Neural-network predictions (not simulated directly):

When tetragonal BiOBr(001)/orthorhombic SrBi2Ta2O9(100) is calculated with ML-r2SCAN+rVV10 with HSE06 band edges, the valence band offset E_v(BiOBr) − E_v(SrBi2Ta2O9) is 0.33 eV.
We ran ML-r2SCAN+rVV10 with HSE06 band edges on cubic GaAs(110)/rhombohedral TlErS2(0001) (remark: 4f levels left out) and found that its valence band offset E_v(GaAs) − E_v(TlErS2) is -0.68 eV.
When Fm-3m K2S(110) on Pn-3m Cu2O(110), fit 2 is calculated with ML-r2SCAN+rVV10 with HSE06 band edges, the valence band offset E_v(K2S) − E_v(Cu2O) is -0.99 eV.
When tetragonal BaTiO3(100)/orthorhombic PbCl2(001) is calculated with ML-r2SCAN+rVV10 with HSE06 band edges, the valence band offset E_v(BaTiO3) − E_v(PbCl2) is 0.08 eV.
We ran ML-r2SCAN+rVV10 with HSE06 band edges on Fm-3m NaF(100) on I-42d CuGaSe2(110) and found that its valence band offset E_v(NaF) − E_v(CuGaSe2) is -4.47 eV.
When Fm-3m LiCl(100) on F-43m BN(110) is calculated with ML-r2SCAN+rVV10 with HSE06 band edges, the valence band offset E_v(LiCl) − E_v(BN) is -0.20 eV.
We ran ML-r2SCAN+rVV10 with HSE06 band edges on Fd-3m MgAl2O4(111) on P213 RuSi(100) and found that its valence band offset E_v(MgAl2O4) − E_v(RuSi) is -3.38 eV.
When cubic YN(100)/cubic BaSnO3(100) is calculated with ML-r2SCAN+rVV10 with HSE06 band edges, the valence band offset E_v(YN) − E_v(BaSnO3) is 2.09 eV.
When cubic MgS(100)/spinel ZnRh2O4(110), coincidence cell 2 is calculated with ML-r2SCAN+rVV10 with HSE06 band edges, the valence band offset E_v(MgS) − E_v(ZnRh2O4) is -0.26 eV.
We ran ML-r2SCAN+rVV10 with HSE06 band edges on F-43m ZnS(110) on I4/mmm Ba2ZrO4(110) and found that its valence band offset E_v(ZnS) − E_v(Ba2ZrO4) is 1.10 eV.
When rhombohedral Al2O3(01-12)/cubic ScAuSn(110) is calculated with ML-r2SCAN+rVV10 with HSE06 band edges, the valence band offset E_v(Al2O3) − E_v(ScAuSn) is -4.87 eV.
When rhombohedral RbSmS2(10-11)/orthorhombic BaZnOS(110) is calculated with ML-r2SCAN+rVV10 with HSE06 band edges (remark: 4f levels left out), the valence band offset E_v(RbSmS2) − E_v(BaZnOS) is -0.52 eV.
We ran ML-r2SCAN+rVV10 with HSE06 band edges on P42/nmc HfO2(001) on P-3m1 La2O2Se(01-11) and found that its valence band offset E_v(HfO2) − E_v(La2O2Se) is -2.73 eV.
We ran ML-r2SCAN+rVV10 with HSE06 band edges on I-4 Cu2ZnGeTe4(001) on Pnma Ca2Si(100) and found that its valence band offset E_v(Cu2ZnGeTe4) − E_v(Ca2Si) is -0.23 eV.
We ran ML-r2SCAN+rVV10 with HSE06 band edges on tetragonal ZrO2(001)/cubic BAs(110) and found that its valence band offset E_v(ZrO2) − E_v(BAs) is -4.39 eV.
We ran ML-r2SCAN+rVV10 with HSE06 band edges on cubic MgS(100)/cubic RuSi(110) and found that its valence band offset E_v(MgS) − E_v(RuSi) is -1.97 eV.
We ran ML-r2SCAN+rVV10 with HSE06 band edges on fluorite-type RaF2(111)/Cs2SeI6(111) (Fm-3m) and found that its valence band offset E_v(RaF2) − E_v(Cs2SeI6) is -2.86 eV.
We ran ML-r2SCAN+rVV10 with HSE06 band edges on monoclinic Ba3P14(011)/rhombohedral NiTiO3(0001) and found that its valence band offset E_v(Ba3P14) − E_v(NiTiO3) is 1.12 eV.
We ran ML-r2SCAN+rVV10 with HSE06 band edges on rhombohedral Al2O3(0001)/cubic BaZrO3(100) and found that its valence band offset E_v(Al2O3) − E_v(BaZrO3) is -0.91 eV.
When R-3m RbDyO2(10-14) on Pnnm FeSe2(010) is calculated with ML-r2SCAN+rVV10 with HSE06 band edges (remark: 4f levels left out), the valence band offset E_v(RbDyO2) − E_v(FeSe2) is -0.71 eV.
We ran ML-r2SCAN+rVV10 with HSE06 band edges on orthorhombic Ag3PS4(010)/tetragonal ThOTe(001) and found that its valence band offset E_v(Ag3PS4) − E_v(ThOTe) is -0.47 eV.
We ran ML-r2SCAN+rVV10 with HSE06 band edges on tetragonal ZnF2(101)/hexagonal PrBr3(11-20) (remark: 4f levels left out) and found that its valence band offset E_v(ZnF2) − E_v(PrBr3) is -1.83 eV.
We ran ML-r2SCAN+rVV10 with HSE06 band edges on cubic BP(110)/Sr3Sb14(011) (P21/c) and found that its valence band offset E_v(BP) − E_v(Sr3Sb14) is -0.38 eV.
When trigonal CdAs2O6(10-12)/β-SiB3(010) is calculated with ML-r2SCAN+rVV10 with HSE06 band edges, the valence band offset E_v(CdAs2O6) − E_v(SiB3) is -2.84 eV.
When NaCl-type LiH(100)/orthorhombic SrHfO3(010) is calculated with ML-r2SCAN+rVV10 with HSE06 band edges, the valence band offset E_v(LiH) − E_v(SrHfO3) is 1.69 eV.
When Fm-3m PbSe(110) on Fm-3m MgO(100), fit 2 is calculated with ML-r2SCAN+rVV10 with HSE06 band edges, the valence band offset E_v(PbSe) − E_v(MgO) is 1.90 eV.
We ran ML-r2SCAN+rVV10 with HSE06 band edges on cubic C(100)/hexagonal MoTe2(0001), coincidence cell 2 and found that its valence band offset E_v(C) − E_v(MoTe2) is -1.01 eV.
When I41/a CaMoO4(001) on F-43m GaN(110) is calculated with ML-r2SCAN+rVV10 with HSE06 band edges, the valence band offset E_v(CaMoO4) − E_v(GaN) is -2.15 eV.
When antiperovskite Sr3BiN(110)/InSe(0001) (P63/mmc) is calculated with ML-r2SCAN+rVV10 with HSE06 band edges, the valence band offset E_v(Sr3BiN) − E_v(InSe) is 1.29 eV.
When monoclinic La2Si2O7(011)/cubic Y2O3(110) is calculated with ML-r2SCAN+rVV10 with HSE06 band edges, the valence band offset E_v(La2Si2O7) − E_v(Y2O3) is -0.26 eV.
When monoclinic LuNbO4(010)/wurtz-stannite Cu2HgSiSe4(110) is calculated with ML-r2SCAN+rVV10 with HSE06 band edges, the valence band offset E_v(LuNbO4) − E_v(Cu2HgSiSe4) is -3.10 eV.
When tetragonal BaO2(001)/monoclinic ZnSiO3(100) is calculated with ML-r2SCAN+rVV10 with HSE06 band edges, the valence band offset E_v(BaO2) − E_v(ZnSiO3) is 1.45 eV.